Estimated by a model fitted to DFT

Calculations on the Zn_Al-Cl_i complex in theta-Al2O3 with ML-predicted HSE06 yield an energy gain upon Zn_Al(0) + Cl_i(+1) → Zn_Al–Cl_i(+1) of 1 eV.

With ML-HSE06, we obtain for Y occupying one Sn site paired with the Cu_i defect at nearest-neighbour distance in α-SnO (P4/nmm) a charge-neutral pair binding energy of -0.12 eV.

Calculations on the Cl_C-Sn_Si pair in 3C-SiC (F-43m) with ML-predicted HSE06 yield a binding energy (positive if they attract) (Cl_C(+2) + Sn_Si(0) → Cl_C–Sn_Si(+2)) of 0.12 eV.

Calculations on the N_Se-Zr_Zn pair in zinc-blende ZnSe (F-43m) with ML-HSE06 yield a binding energy of the neutral pair of 2.72 eV.

With estimated HSE06, we obtain for Cl substituting for S with Sc at a site normally held by W as its nearest neighbour in bulk 2H-WS2 (remark: shallow levels aren't counted) a transition level above valence band (0/-1) of 0.18 eV.

With ML-predicted HSE06 hybrid DFT, we obtain for Sn on Si's site next to interstitial vanadium (V, which isn't a vacancy) in diamond cubic Si (Fd-3m) (remark: shallow levels aren't counted) a (1+/0) level relative to the valence band maximum of 1.02 eV.

With surrogate HSE06, we obtain for B interstitial in charge state +1 in HfO2 (P21/c) (monoclinic) a migration energy of 1.4 eV.

Calculations on As at a N site paired with a vacant N site in β-Si3N4 with ML-predicted HSE06 yield a binding energy (positive if they attract) (between neutral defects) of 1.21 eV.

Calculations on the Al_Ca-F_i complex in fluorite CaF2 with surrogate HSE06 (remark: shallow levels aren't counted) yield a position of the +1/0 level above the VBM of 1.32 eV.

Calculations on the Mn_Al-H_i complex in w-AlN with surrogate HSE06 yield a binding energy (positive if they attract) (between neutral defects) of 3.09 eV.

With ML-HSE06, we obtain for one S atom in place of a host O atom adjacent to the P-on-O substitution in hexagonal GeO2 (remark: shallow levels aren't counted) a +2/+1 thermodynamic level (from VBM) of 1.7 eV.

With surrogate HSE06, we obtain for one C atom in an interstitial position next to the H interstitial in zinc-blende GaP a binding energy for C_i(0) + H_i(-1) → C_i–H_i(-1) of 2.14 eV.